ML-hybrid DFT (HSE06) predicts that Ag_i in triclinic AgBi3Se2(PSe4)2 in P1 (remark: further charges may be stable) has an ε(0/+) − Ev of 1.32 eV.

ML-r2SCAN with HSE06 band edges predicts that W_Ta in monoclinic ditantalum pentoxide in C2/c (remark: further charges may be stable) has an ε(0/+) − Ev of 3.62 eV.

ML-DD-RSH-CAM gives Y_i in orthorhombic Y2Ti3O9 in Pnma (remark: further charges may be stable) an ε(0/+) − Ev of 4.50 eV.

ML-r2SCAN with HSE06 band edges gives F_O in cubic Mg6TiO8 in Fm-3m (remark: further charges may be stable) an ε(0/+) − Ev of 4.54 eV.

ML-r2SCAN+rVV10 with HSE06 band edges gives V_Sn in rhombohedral La3SnO6 in R-3 (remark: further charges may be stable) an ε(0/+) − Ev of 0.77 eV.

ML-r2SCAN+rVV10 with HSE06 band edges gives Sn_Zn in tetragonal ZnGaSnSb3 in I-4 (remark: further charges may be stable) an ε(0/+) − Ev of 0.56 eV.

ML-hybrid DFT (HSE06) gives O_Pt in tetragonal PtSi2O6 in P42/mnm (remark: further charges may be stable) an ε(0/+) − Ev of 0.82 eV.

ML-DD-RSH-CAM gives V_C in tetragonal AsAu7C6 in P4/mmm (remark: further charges may be stable) an ε(0/+) − Ev of 0.45 eV.

ML-hybrid DFT (HSE06) gives K_Ag in orthorhombic SrYAgTe3 in Cmcm (remark: further charges may be stable) an ε(0/+) − Ev of 0.17 eV.

ML-r2SCAN+rVV10 with HSE06 band edges gives N_Ge in tetragonal AgCuCdGeSe4 in I-4 (remark: further charges may be stable) an ε(0/+) − Ev of 0.52 eV.

ML-hybrid DFT (HSE06) predicts that V_Si in orthorhombic beryllium silicon nitride in Pna21 (remark: further charges may be stable) has an ε(0/+) − Ev of 2.22 eV.

ML-r2SCAN with HSE06 band edges predicts that Nd_Sr in hexagonal Sr4Ta2O9 in P63/m (remark: further charges may be stable; 4f levels left out) has an ε(0/+) − Ev of 4.96 eV.

ML-DD-RSH-CAM predicts that La_Ba in orthorhombic BaHgSe2 in Pmc21 (remark: further charges may be stable) has an ε(0/+) − Ev of 1.82 eV.

ML-r2SCAN with HSE06 band edges predicts that La_Ca in monoclinic CaSc2Si3O10 in P21/m (remark: further charges may be stable) has an ε(0/+) − Ev of 5.79 eV.

ML-r2SCAN with HSE06 band edges predicts that Mo_V in triclinic CaTb2ZrTi2V3N12 in P-1 (remark: further charges may be stable; 4f levels left out) has an ε(0/+) − Ev of 1.74 eV.

ML-r2SCAN with HSE06 band edges predicts that Sc_In in monoclinic Sr3ScInSb4 in P2/m (remark: further charges may be stable) has an ε(0/+) − Ev of 0.01 eV.

ML-r2SCAN with HSE06 band edges gives N_O in tetragonal dibarium stannate in I4/mmm (remark: further charges may be stable) an ε(0/+) − Ev of 1.17 eV.

ML-hybrid DFT (HSE06) predicts that H_i in tetragonal NaCd5SbTe2Se5 in I-4m2 (remark: further charges may be stable) has an ε(0/+) − Ev of 0.80 eV.

ML-r2SCAN with HSE06 band edges predicts that V_O in monoclinic neodymium ultraphosphate in C2/c (remark: further charges may be stable; 4f levels left out) has an ε(0/+) − Ev of 2.28 eV.

ML-r2SCAN with HSE06 band edges gives Pm_Ca in trigonal CaCd4S5 in P3m1 (remark: further charges may be stable; 4f levels left out) an ε(0/+) − Ev of 2.32 eV.

ML-r2SCAN with HSE06 band edges predicts that Si_B in hexagonal magnesium boronitride in P63/mmc (remark: further charges may be stable) has an ε(0/+) − Ev of 0.53 eV.

ML-hybrid DFT (HSE06) predicts that Zr_Sc in cubic Ba2ScTaO6 in Fm-3m (remark: further charges may be stable) has an ε(0/+) − Ev of 4.65 eV.

ML-r2SCAN with HSE06 band edges gives Ge_Hf in monoclinic Hf3Ge2SiO12 in C2/c (remark: further charges may be stable) an ε(0/+) − Ev of 0.93 eV.

ML-r2SCAN with HSE06 band edges gives Al vacancy in BeAl2Ge2As4 in P-421m (remark: further charges may be stable) an ε(0/+) − Ev of 0.25 eV.